Predictions of a model fitted to DFT for materials that may not exist.

Task: estimate the ML-r²SCAN with HSE06 band edges result for C on Cl's site in C12H12ClNO5 in P21 (in the growth that favours it most) (remark: further charges may be stable).
Answer: formation energy with the Fermi level at midgap 2.8 eV

Task: estimate the ML model of the study of a defect (r²SCAN, against HSE06's band edges) result for a H interstitial in alpha-BaCu2Se2 (remark: further charges may be stable).
Answer: energy of formation of the defect with the Fermi energy at the gap centre, in the growth limit that favours it 1.9 eV

Task: estimate the ML-r²SCAN with HSE06 band edges result for Pm replacing P in Be2Sn2As3P in C2 (at the chemical potential limit most favorable to the defect) (remark: further charges may be stable).
Answer: formation energy with the Fermi level at midgap 3.3 eV

Task: estimate the ML-r²SCAN+rVV10 with HSE06 band edges result for interstitial H in MgHg2S3 in Imm2 (in the growth that favours it most) (remark: further charges may be stable).
Answer: formation energy with the Fermi level at midgap 0.7 eV

Task: estimate the ML model of the study of a defect (r²SCAN, against HSE06's band edges) result for a Cl interstitial in Cd2GeAs4 in Pnma (remark: further charges may be stable).
Answer: energy of formation of the defect with the Fermi energy at the gap centre, in the growth limit that favours it 2.1 eV

Task: estimate the ML model of the study of a defect (r²SCAN, against HSE06's band edges, with one trapped carrier's self-interaction removed) result for Ca replacing K in K2MgSe2 in Ibam (remark: further charges may be stable).
Answer: energy of formation of the defect with the Fermi energy at the gap centre, in the growth limit that favours it -0.2 eV

Q: What does ML-r²SCAN+rVV10 with HSE06 band edges give for N replacing S in ZnZrS3 in Pnma (at the chemical potential limit most favorable to the defect) (remark: further charges may be stable)?
A: The formation energy with the Fermi level at midgap is 1.4 eV.

Task: estimate the ML-r²SCAN+rVV10 with HSE06 band edges result for interstitial Se in GeSe in R3m (at the chemical potential limit most favorable to the defect) (remark: further charges may be stable).
Answer: formation energy with the Fermi level at midgap 2.2 eV

Task: estimate the ML-r²SCAN with HSE06 band edges result for interstitial W in WO3 in Pna21 (in the growth that favours it most) (remark: further charges may be stable).
Answer: formation energy with the Fermi level at midgap -2.7 eV

Q: What does ML-r²SCAN with HSE06 band edges give for a vacant Na site in Ba2Na3Nb7O21 in P-6c2 (at the chemical potential limit most favorable to the defect) (remark: further charges may be stable)?
A: The formation energy with the Fermi level at midgap is 0.8 eV.

Q: What does ML-r²SCAN with HSE06 band edges give for F on O's site in BaO in Fm-3m (in the growth that favours it most) (remark: further charges may be stable)?
A: The formation energy with the Fermi level at midgap is -1.4 eV.

Q: What does ML-r²SCAN+rVV10 with HSE06 band edges give for antisite N on the C sublattice in C2H14B2N2 in P21/c (at the chemical potential limit most favorable to the defect) (remark: further charges may be stable)?
A: The formation energy with the Fermi level at midgap is 1.9 eV.